Approximate values: calculated results with some random noise added.

Within the approximate DFT-r2SCAN approximation, the change in the band-edge discontinuities (silicon minus Si0.75Ge0.25) for the Si/Si0.75Ge0.25(001) heterostructure with N replacing an interfacial Ge or Si atom (0.83×10¹⁴ per cm²) (remark: another sort of site lies lower; the alloy is an ordered stand-in; a nearly equal site gives another shift) takes the value about 0.01 eV.
Approximate DFT-HSE06 | Zn vacancy in zinc-blende ZnS (F-43m) | metastable (-1/-2) charge transition level above the VBM | 0.3 eV
Modelling Al0.6875In0.3125As/Ga0.6875In0.3125As grown on InP(001) with approximate HSE06 + SOC, one finds that the conduction band discontinuity ΔE_c (positive if higher in In0.3125Ga0.6875As) is about -0.74 eV.
The hole injection barrier obtained with approximate r²SCAN with HSE06 band edges for ErSi on GaAs(110) (remark: this method failed a lab check: a barrier's change between two contacts on one III–V crystal; this method failed a lab check: a barrier's change between two nitrides or other such compounds on Si or Ge; 4f levels left out) is about 0.91 eV.
Within the approximate DFT-HSE06 approximation, the pairing energy (> 0 is attractive) for neutral pair from neutral constituents for Zr-site Y adjacent to Zr-site Hf in monoclinic zirconia takes the value about 0.5 eV.
For a system consisting of interstitial Si (Si_i) diffusion in lanthanum oxide (No. 164, hexagonal, +4 charge state) (remark: The lowest form's or the saddle's largest moves, in the smaller cell and then in HSE06, add up to over 0.8 Å, so HSE06's value is less sure), the approximate DFT-r2SCAN upper-bound migration barrier for 3D percolation is about 2.74 eV.
Q: What is the approximate LDA (Quantum ESPRESSO, on a learned potential's structure) segregation energy per defect for the O-decorated (11-23) grain boundary of Ru (interstitial site no. 1)? A: about -1.9 eV.
For the interstitial site energy in the bulk-like region of Ge, referenced to the main interfacial site of F as an interstitial at the interface of GaAs on Ge(110) (1.46×10¹⁴ per cm²), approximate DFT-HSE06 yields about 0.2 eV.
The value we adopt for the approximate DFT-HSE06 migration energy in the (0 0 1) plane of interstitial Au (Au_i) diffusion in molybdenum disulfide (No. 194, bulk 2H, +1 charge state) (remark: r2SCAN's barrier changed by -0.11 eV from the smaller supercell to the larger, so it may not be converged in the cell's size) is 0.38 eV.
The approximate DFT-HSE06 number for the (+3/+2) charge transition level below the CBM of an O vacancy adjacent to Zr-site Nb in monoclinic zirconia (No. 14) is 2.35 eV.
We report the approximate DFT-r2SCAN activation energy for diffusion for vacancy-mediated Au diffusion on the Ir sublattice in iridium (No. 225, fcc) as about 4.3 eV.
Property: pairing energy (> 0 is attractive) for neutral pair from neutral constituents; system: N-site C adjacent to Si-site Al in disilicon dinitride oxide (No. 36); approximate DFT-HSE06 value: 0.7 eV.
Density functional theory with approximate r²SCAN (VASP, relaxed) puts the change in electron Schottky barrier height for Se substituting for Si in plane 2 (site 2, 4 Si neighbors) at the a-Ti0.33Si0.67/Si interface, sample 1 at about -0.02 eV.
Turning to the Al-for-Si substitution in layer 3 of a-Ti0.50Si0.50/Si interface sample 1 (site 4, NN: 1 Ti + 4 Si), the approximate HSE06 + SOC segregation energy relative to the bulk amounts to -1.6 eV.
The valence band discontinuity ΔE_v (positive if higher in WS2) that approximate r²SCAN+rVV10 with HSE06 band edges assigns to an YOI/WS2 van der Waals heterostructure (remark: this method failed a lab check: barrier for holes) is 1.25 eV.
Using approximate HSE06 + SOC, we find that the segregation energy relative to the bulk for As at film void site 1 (neighbors Ti ×3, Si ×3) in a-Ti0.62Si0.38/Si contact stack sample #2 is about -1.60 eV.
Approximate DFT-r2SCAN puts the partition energy in GaAs relative to Ge for an interstitial O atom at the GaAs-on-Ge(001) interface (1.55×10¹⁴ per cm²) (remark: a nearly equal site gives another shift) at 0.41 eV.
